Fm-3m AgBr(110) on R3m BaTiO3(11-20) | ML-r²SCAN+rVV10 with HSE06 band edges | CBM of AgBr relative to BaTiO₃: -0.57 eV